Learned estimates of DFT results for real and hypothetical materials (not calculations).

Formula & Theory & Remark & n-type barrier height [eV] \\
\hline
single-layer WSi$_2$N$_4$ supported on TaS$_2$ & ML-r2SCAN+rVV10 with HSE06 band edges & this method failed a lab check & 2.40 \\
single-layer HfSe$_2$ supported on Os(10$\bar{1}$0) & ML-r2SCAN+rVV10 with HSE06 band edges & this method failed a lab check & 0.35 \\
single-layer MoS$_2$ supported on AuAl$_2$(111) & ML-r2SCAN+rVV10 with HSE06 band edges & this method failed a lab check & 0.49 \\
single-layer SnSe supported on PdTe$_2$ & ML-r2SCAN+rVV10 with HSE06 band edges & this method failed a lab check & 1.09 \\
single-layer Sb$_2$Te$_3$ supported on Zr(0001) & ML-r2SCAN+rVV10 with HSE06 band edges & this method failed a lab check & -0.14 \\
single-layer Bi$_2$Te$_3$ supported on Ir(100) & ML-r2SCAN+rVV10 with HSE06 band edges & this method failed a lab check & -0.50 \\
single-layer GaS supported on Fe(110) & ML-r2SCAN+rVV10 with HSE06 band edges & this method failed a lab check & 0.74 \\
single-layer GaSe supported on PdBi$_2$ & ML-r2SCAN+rVV10 with HSE06 band edges & this method failed a lab check & 0.51 \\
single-layer PdS$_2$ supported on Os(0001) & ML-r2SCAN+rVV10 with HSE06 band edges & this method failed a lab check & 0.80 \\
monolayer GeS on NiSi2(111) & ML-r2SCAN+rVV10 with HSE06 band edges & this method failed a lab check & 1.12 \\
single-layer HfSe$_2$ supported on Ti$_3$C$_2$Cl$_2$ & ML-r2SCAN+rVV10 with HSE06 band edges & this method failed a lab check & 0.23 \\
single-layer α-In$_2$Se$_3$ (octahedral In down) supported on Sc(0001) & ML-r2SCAN+rVV10 with HSE06 band edges & this method failed a lab check & 0.13 \\
monolayer SnSe2 on ZrC(100) & ML-r2SCAN+rVV10 with HSE06 band edges & this method failed a lab check & 0.02 \\
monolayer MoSi2N4 on HfSiS & ML-r2SCAN+rVV10 with HSE06 band edges & this method failed a lab check & 1.18 \\
single-layer GaS supported on TiN(100) & ML-r2SCAN+rVV10 with HSE06 band edges & this method failed a lab check & 0.23 \\
single-layer PtTe$_2$ supported on Sc(0001) & ML-r2SCAN+rVV10 with HSE06 band edges & this method failed a lab check & 1.00 \\